Estimated by a model fitted to DFT

We ran ML-r²SCAN+rVV10 on TbMg(100) (Pm-3m) covered by MgCu2(100) (Fd-3m) and found that its work of separation W_sep is 2.5 J m-2.
We ran ML-r²SCAN+rVV10 on calcium manganite (010) (Pnma) covered by NbGa3(001) (I4/mmm) (remark: this method failed a lab check: work of separation) and found that its work of separation W_sep is 2.7 J m-2.
When platinum manganese (110) (P4/mmm) covered by palladium(111) (Fm-3m) is calculated with ML-r²SCAN+rVV10, the work of separation W_sep is 4.1 J m-2.
When I41/a SrZnF4(001) on Pca21 Bi2MoO6(100) is calculated with ML-r²SCAN+rVV10, the work of separation W_sep is 0.8 J m-2.
When ruthenium diarsenide (101) (Pnnm) covered by iron rhodium (100) (Pm-3m) is calculated with ML-r²SCAN+rVV10 (remark: this method failed a lab check: work of separation), the work of separation W_sep is 3.3 J m-2.
When rhodium trifluoride (0001) (R-3c) covered by aluminum fluoride (10-11) (R-3c) is calculated with ML-r²SCAN+rVV10, the work of separation W_sep is 1.1 J m-2.
When boron arsenate (100) (I-4) covered by ScNi2(100) (Fd-3m) is calculated with ML-r²SCAN+rVV10 (remark: this method failed a lab check: work of separation), the work of separation W_sep is 2.5 J m-2.
We ran ML-r²SCAN+rVV10 on P63/mmc AuSn(10-10) on P63/mmc Li3As(0001) (remark: this method failed a lab check: work of separation) and found that its work of separation W_sep is 0.9 J m-2.